ScBAl₂S₆ (space group C2/c) by ML-r2SCAN → formation energy -1.2 eV per atom
a-Fe₅₃W₇B₄₀ by ML-r2SCAN (remark: a learned potential made the glass) → formation energy 0.0 eV/atom
cobalt aluminum oxide (CoAlO₃) (space group R3̄) by ML-DD-r2SCANH with spin-orbit coupling → predicted band gap 4.5 eV
mercury zinc telluride (HgZnTe₂) (space group I4̄2d), Hg on the Zn site, at the allowed chemical potentials that minimize its formation energy by ML-r2SCAN+rVV10 with HSE06 band edges (remark: further charges may be stable) → formation energy with Fermi level in mid gap 0.1 eV
FePt(101) (P4/mmm) with a HfIr₃(111) (Pm3̄m) overlayer by ML-r2SCAN+rVV10 (remark: this method failed a lab check) → work of separation 5.0 J/m²
RuCrIr₂ intermetallic (space group P4/mmm), (102)-oriented surface by ML-r2SCAN → work function 4.9 eV
Sc₃Cr₂Pd₆Au intermetallic (space group P4/mmm) by ML-r2SCAN → plasma frequency 2.9 eV
melt-quenched amorphous Ge₃₇As₂₆Se₃₇ by ML-r2SCAN+rVV10 (remark: a learned potential made the glass) → formation energy -0.1 eV/atom